Machine-learning estimates for known or invented materials

Formula; Method; Remark; Effective work function [eV]
Fe3Cd/HfSiO4 interface; ML-r2SCAN; "a learned potential made the glass; this method failed a lab check"; 4.10
Ti3Pt/HfO2 interface, with 2 interfacial O atoms per nm²; ML-r2SCAN; "a learned potential made the glass; this method failed a lab check"; 3.66
crystalline Lu on amorphous ZrO2; ML-r2SCAN; "a learned potential made the glass; this method failed a lab check"; 3.53
Pb3Ta/HfO2 interface; ML-r2SCAN; "a learned potential made the glass; this method failed a lab check"; 4.14
crystalline RuTc/HfO2 interface, with 7 interfacial O atoms per nm²; ML-r2SCAN; "a learned potential made the glass; this method failed a lab check"; 5.20
Rh3Al on amorphous Al2O3; ML-r2SCAN; "a learned potential made the glass; this method failed a lab check"; 4.62
largely disordered Hf3Cu/ZrO2 interface; ML-r2SCAN; "a learned potential made the glass; this method failed a lab check"; 3.65
Al3Mo/ZrO2 interface; ML-r2SCAN; "a learned potential made the glass; this method failed a lab check"; 3.68
IrLa/Al2O3 interface; ML-r2SCAN; "a learned potential made the glass; this method failed a lab check"; 3.37
Zr3Mg on amorphous Al2O3; ML-r2SCAN; "a learned potential made the glass; this method failed a lab check"; 3.49
crystalline Ti3MoN4/HfO2 interface, with 4.5 interfacial O atoms per nm²; ML-r2SCAN; "a learned potential made the glass; this method failed a lab check"; 5.13
Co3W/ZrO2 interface, with 4.5 interfacial O atoms per nm²; ML-r2SCAN; "a learned potential made the glass; this method failed a lab check"; 4.61
ReY/ZrO2 interface, with 7 interfacial O atoms per nm²; ML-r2SCAN; "a learned potential made the glass; this method failed a lab check"; 3.49
Ta3Re/Al2O3 interface; ML-r2SCAN; "a learned potential made the glass; this method failed a lab check"; 3.89
largely disordered Re3Mo/HfSiO4 interface; ML-r2SCAN; "a learned potential made the glass; this method failed a lab check"; 4.43
Si3Cu on amorphous HfO2; ML-r2SCAN; "a learned potential made the glass; this method failed a lab check"; 3.70